Estimates for ideal, clean interfaces

Calculations on Cd2GeAs4(001) (Pnma) on copper zinc germanium sulfide (001) (I-42m) with estimated r2SCAN+rVV10 yield a work of separation of 0.58 J/m². With estimated r2SCAN+rVV10, we obtain for scandium trialuminide (100) (Pm-3m) on manganese arsenide (10-10) (P63/mmc) a work of separation of 1.75 J/m². Calculations on IrGe4(0001) (P3121) on magnesium(10-10) (P63/mmc) with estimated r2SCAN+rVV10 yield a work of separation of 2.17 J/m². Calculations on yttrium fluorosulfide (10-10) (P63/mmc) on zinc germanium arsenide (110) (I-42d) with estimated r2SCAN+rVV10 yield a work of separation of 0.68 J/m². With estimated r2SCAN+rVV10, we obtain for magnesium scandium sulfide (110) (Fd-3m) on copper germanium selenide (010) (Cc) a work of separation of 0.74 J/m². With estimated r2SCAN+rVV10, we obtain for Cu2ZnSiTe4(110) (I-42m) on silicon carbide (110) (F-43m) a work of separation of 1.06 J/m². With estimated r2SCAN+rVV10, we obtain for copper(II) sulfide (0001) (P63/mmc) on IrGe4(10-11) (P3121) a work of separation of 1.47 J/m². With estimated r2SCAN+rVV10, we obtain for NbIr3(100) (Pm-3m) on yttrium scandate (001) (Pnma) (remark: this method failed a lab check: work of separation) a work of separation of 2.28 J/m². With estimated r2SCAN+rVV10, we obtain for beryllium(0001) (P63/mmc) on cobalt monosilicide (100) (P213) a work of separation of 3.09 J/m². With estimated r2SCAN+rVV10, we obtain for Ba2ZnSb2(110) (Ibam) on copper gallium diselenide (101) (I-42d) a work of separation of 0.78 J/m². With estimated r2SCAN+rVV10, we obtain for a cerium(001) coating on molybdenum diboride (01−12) (remark: this method has passed no lab check, and failed one on pairs that react) a work of separation of 3.51 J/m². Calculations on a copper(001) coating on yttrium disilicate (111) with estimated r2SCAN+rVV10 (remark: this method failed a lab check: a work of adhesion's change between two substrates) yield a work of separation of 0.92 J/m². Calculations on zirconium monotelluride (11-20) (P-6m2) on Ni3Sn4(20-1) (C2/m) with estimated r2SCAN+rVV10 yield a work of separation of 1.9 J/m². With estimated r2SCAN+rVV10, we obtain for PdGa(111) (P213) on palladium(111) (Fm-3m) a work of separation of 3.35 J/m². With estimated r2SCAN+rVV10, we obtain for potassium magnesium fluoride (110) (Pm-3m) on germanium(100) (Fd-3m) a work of separation of 0.56 J/m². Calculations on I4/mmm Ca2ZnN2(001) on P-3m1 SrMg2As2(10-11) with estimated r2SCAN+rVV10 yield a work of separation of 0.78 J/m². Calculations on I4/mcm CuAl2(211) on Cmcm HfSi2(010) with estimated r2SCAN+rVV10 yield a work of separation of 3.23 J/m². Calculations on a lanthanum(111) coating on lanthanum scandate (001) with estimated r2SCAN+rVV10 (remark: this method failed a lab check: a work of adhesion's change between two substrates) yield a work of separation of 1.45 J/m². Calculations on palladium(111) (Fm-3m) on magnesium iodide (0001) (P-3m1) with estimated r2SCAN+rVV10 (remark: this method failed a lab check: work of separation) yield a work of separation of 0.63 J/m². With estimated r2SCAN+rVV10, we obtain for molybdenum digermanide (100) (Pnma) on Nb3Se4(11-20) (P63/m) a work of separation of 1.53 J/m². Calculations on Sr2Sn(100) (Pnma) on zinc oxide (10-10) (P63mc) with estimated r2SCAN+rVV10 yield a work of separation of 1.61 J/m². Calculations on zinc thioaluminate (110) (Fd-3m) on silver aluminum telluride (101) (I-42d) with estimated r2SCAN+rVV10 yield a work of separation of 0.5 J/m². With estimated r2SCAN+rVV10, we obtain for Bi2Te2S(0001) (R-3m) on lutetium pyrosilicate (010) (C2/m) a work of separation of 0.43 J/m². Calculations on P63/mmc Re(0001) on Fm-3m LaMg3(100) with estimated r2SCAN+rVV10 yield a work of separation of 2.77 J/m². Calculations on divanadium carbide (110) (Pbcn) on SrTl(100) (Pm-3m) with estimated r2SCAN+rVV10 yield a work of separation of 2.77 J/m². With estimated r2SCAN+rVV10, we obtain for NbIr(110) (P4/mmm) on triiron aluminide (110) (Fm-3m) a work of separation of 4.78 J/m². Calculations on ruthenium(0001) (P63/mmc) on Na2HgO2(110) (I4/mmm) with estimated r2SCAN+rVV10 (remark: this method failed a lab check: work of separation) yield a work of separation of 2.38 J/m². With estimated r2SCAN+rVV10, we obtain for Pm-3m NbIr3(110) on Cmc21 HfGeTe4(010) (remark: this method failed a lab check: work of separation) a work of separation of 2.43 J/m². Calculations on P63/mmc La(0001) on I41md NbAs(101) with estimated r2SCAN+rVV10 yield a work of separation of 2.98 J/m². With estimated r2SCAN+rVV10, we obtain for titanium carbide (100) (Fm-3m) on PtSb(10-11) (P63/mmc) a work of separation of 2.09 J/m². Calculations on titanium(10-11) (P63/mmc) on tantalum hemicarbide (0001) (P-3m1) with estimated r2SCAN+rVV10 yield a work of separation of 5.13 J/m². With estimated r2SCAN+rVV10, we obtain for a gold(111) coating on diniobium carbide (01−12) (remark: this method has passed no lab check, and failed one on pairs that react) a work of separation of 3.27 J/m².